# Machine-learning estimates for known or invented materials

ML-r2SCAN+rVV10 with HSE06 band edges run on NiSi₃P₄(102)/hexagonal MoTe₂(0001) heterojunction finished: valence band offset of NiSi₃P₄ with respect to MoTe₂ = 0.00 eV
ML-r2SCAN with HSE06 band edges run on ScIr2 on 6H-SiC(000-1) (remark: this method failed a lab check) finished: n-type Schottky barrier height = 0.90 eV
ML-r²SCAN run on orthorhombic Fe₈Mn₁₆As₇O in Amm2 finished: compression modulus = 103 GPa
ML-r²SCAN run on amorphous Si₀.₉₆Ti₀.₀₄O₁.₇₁N₀.₁₉ (remark: a learned potential made the glass) finished: formation energy = -2.70 eV atom⁻¹
ML-r2SCAN with HSE06 band edges run on TaC/AlGaAs₂(110) (remark: this method failed a lab check) finished: n-type Schottky barrier height = 0.66 eV
ML-r2SCAN on a learned potential's paths run on orthorhombic Nb₂BeO₆ in Pbcn, oxygen vacancy hopping, ion charge: -2, path: the easiest finished: activation barrier for hopping = 1.03 eV
ML-r2SCAN+rVV10 run on tetragonal BeCdTe₂ in P4̄m2 (remark: without LO-TO splitting) finished: highest Γ-point phonon frequency = 447 cm⁻¹
ML-r2SCAN+rVV10 run on amorphous Si61Al39 oxynitride with 83% N (remark: a learned potential made the glass) finished: formation energy = -1.47 eV atom⁻¹
ML-r²SCAN run on Rh2Pt9Cu in P6/mmm finished: ħω_p = 5.34 eV
ML-r²SCAN run on amorphous (Al₂O₃)₀.₃₅₇(SiO₂)₀.₄₅(La₂O₃)₀.₁₉₄ (remark: a learned potential made the glass) finished: formation energy = -3.25 eV atom⁻¹
ML-r²SCAN run on Sc7Cr4N12 in P1, (021) surface finished: surface formation energy = 1.45 J/m²
ML-r²SCAN run on monoclinic LaGaO₃ (lanthanum gallium oxide) in P2₁/m, paired Ga-on-La and La-on-Ga antisites, charge: 0 finished: formation energy of a close antisite pair = 3.39 eV
ML-r2SCAN+D3 run on amorphous Ga₂₂Si₃₅S₄₃ (at.%) (remark: a learned potential made the glass) finished: predicted electronic band gap ignoring tail states = 1.85 eV
ML-r2SCAN+rVV10 run on hexagonal Mo₃W₃Rb₂Te₃Se₃ in P6̄ finished: ΔH_f = -0.59 eV atom⁻¹
ML-r²SCAN run on cubic RuAl in Pm3̄m, paired Ru-on-Al and Al-on-Ru antisites, charge: 0 finished: formation energy of a close antisite pair = 2.45 eV
ML-r2SCAN, quasi-harmonic to first order run on cubic TaRu₂Si in Fm3̄m finished: direction-averaged linear expansion coefficient α_L(300 K) computed with the r2SCAN functional = 8.6 ppm/°C
ML-r2SCAN+rVV10 with HSE06 band edges run on Fm-3m TiN(100) on R-3 CaMgC2O6(10-14) (remark: this method failed a lab check) finished: n-type Schottky barrier height = 1.82 eV
ML-r²SCAN run on BaMgZnSb12O24 in Pbcm finished: hole effective mass m_h* = 4.8 m_0
ML-r²SCAN run on hexagonal Zr₂ScN₃ in P6₃mc, neutral missing nitrogen atom, N-rich limit finished: ΔE_f = 4.04 eV
ML-r2SCAN+rVV10 run on triclinic Cr₁₆H₁₆O₁₄U in P1̄ finished: compression modulus = 76 GPa
ML-r2SCAN+rVV10 run on CdSiSb2Te9As6 in P-1 finished: CBM effective mass = 0.42 m_0
ML-HSE run on orthorhombic In₂Sr₂O₅ in P2₁2₁2₁ finished: high-frequency dielectric constant = 3.75
ML-r²SCAN run on trigonal Ni₄DyP₂ in P3̄m1 (remark: 4f levels left out) finished: predicted bandgap energy = 0.00 eV
ML-r2SCAN with HSE06 band edges run on monoclinic ErKO₂ in C2/c, potassium interstitial, growth conditions most conducive to defect formation (remark: further charges may be stable) finished: formation energy for E_F in the middle of the band gap = 3.08 eV
ML-r²SCAN run on cubic NbTa₃Hf₇ErC₁₂ in Fm3̄m (remark: 4f levels left out) finished: predicted bandgap energy = 0.00 eV
ML-r²SCAN run on amorphous SiO₂/HfO₂ stack with an oxide layer whose cations are 50% molybdenum and 50% tungsten (remark: a learned potential made the glass; this method failed a lab check; the HfO2 is largely crystalline) finished: gate threshold voltage shift = -0.217 V
ML-r²SCAN run on monoclinic ZnMg₃Lu₄O₁₀ in C2 finished: predicted bandgap energy = 3.94 eV
ML-r2SCAN+rVV10 run on Bi₂O₃(010)/BaHfN₂(001) stack (remark: this method failed a lab check) finished: work of separation (WoS) = 0.92 J/m²
ML-r2SCAN+rVV10 run on 2L-WFeCl₅ (remark: this method failed a lab check) finished: reversible work of separation per unit interface area = 0.214 J/m²
ML-r2SCAN+rVV10 run on monoclinic YNaCsCl₅ in C2/c finished: hole effective mass m_h* = 6.5 m_0
an ML model of a dielectric-dependent hybrid + spin-orbit coupling run on BiSc0.25Al0.75O3/KNb0.25Ta0.75O3 heterojunction, (001) orientation, at the in-plane lattice constant of LaAlO3 (remark: this method failed a lab check) finished: valence band offset of BiAl₀.₇₅Sc₀.₂₅O₃ with respect to KTa₀.₇₅Nb₀.₂₅O₃ = 1.10 eV
ML-r2SCAN+rVV10 with HSE06 band edges run on orthorhombic BaTiO₃(100)/SrS(100) heterojunction finished: valence band offset of BaTiO₃ with respect to SrS = -1.74 eV